Calculated results with some random noise added

formula  symmetry  case  theory  remark  result
InGaAs2  P-4m2  interstitial Li diffusion, ordered zinc-blende, charge +1  approximate HSE06  -  rate-limiting migration barrier (within the (0 0 1) plane) 0.08 eV
rhombohedral LaAlO3  -  Ta interstitial with charge +5  approximate r2SCAN  In r2SCAN a form with the displaced host atom further from the guest, or the host further rearranged, lies up to 0.7 eV below the lowest compact form  rate-limiting migration barrier (in all three dimensions) 3.86 eV
Ni  Fm-3m  mobile interstitial C, fcc  approximate r2SCAN  -  migration barrier (in all three dimensions) 1.7 eV
HfZrO4  Pc  first-neighbour pair formed by the Ta-on-Hf substitution and the Si-on-Hf substitution, an ordered alloy  approximate HSE06  -  transition level above valence band (+2/+1) 1.17 eV